These calculated values have been blurred a little, so none is exact.

The value we adopt for the approximate HSE06 hybrid DFT complex binding energy (positive if bound) for neutral pair from neutral constituents of C on O's site next to Y on Hf's site in HfO2 (Pca21) is 3.39 eV.
[approximate HSE06 hybrid DFT] The complex binding energy (positive if bound) for (Ga_Hf-La_Hf) (q = 0) from Ga_Hf (q = 0) + La_Hf (q = 0) for Ga at the Hf position neighboring La at the Hf position (Ga_Hf–La_Hf) in monoclinic HZO (Pc, ordered alloy phase) (remark: the host may rearrange around Ga_Hf–La_Hf(0)) is about 1.5 eV.
In the case of vacancy-assisted diffusion of substitutional Cr on W sites in bcc tungsten (Im-3m) (remark: The final single points moved r2SCAN's barrier by +0.25 eV, so it depends on the k-points, or on which electronic state a run finds), the maximum E_saddle among steps that move the dopant from approximate r2SCAN meta-GGA is about 1.3 eV.
In the case of wide sample 6 of an amorphous Ti0.50(Si,Ge)0.50 contact to Si0.5Ge0.5 with S-for-Si substitution at film site 1 (coordination: 3 Ge, 1 Si), the electron SBH shift from approximate r2SCAN (VASP, unrelaxed) is -0.2 eV.
As for substitutional B neighboring substitutional Bi (B_Ge–Bi_Ge) in diamond-cubic germanium (Fd-3m), the complex binding energy (positive if bound) for neutral pair from neutral constituents with approximate HSE06 hybrid DFT comes out at about 1.12 eV.
Approximate HSE06 hybrid DFT complex binding energy (positive if bound) for neutral pair from neutral constituents for Ge at the Si position neighboring a F interstitial defect (Ge_Si–F_i) in 4H-silicon carbide (P63mc): 0.02 eV.
What does approximate HSE06 hybrid DFT give for the 3D migration energy barrier Em of interstitial Ta diffusion in garnet YAG (Ia-3d, +5 charge state) (remark: In r2SCAN a form with the displaced host atom further from the guest, or the host further rearranged, lies up to 0.5 eV below the lowest compact form)? about 2.50 eV.
Approximate r2SCAN+rVV10 with HSE06 band edges conduction band discontinuity ΔEc (positive if higher in PtSTe) for a bilayer with PtSTe on top of HfSeS: 1.0 eV.
If you need the barrier to migration along, but not necessarily only along, [0 0 1] for interstitial C diffusion in zinc-blende boron arsenide (F-43m, -2 charge state), approximate HSE06 hybrid DFT gives about 1.2 eV.
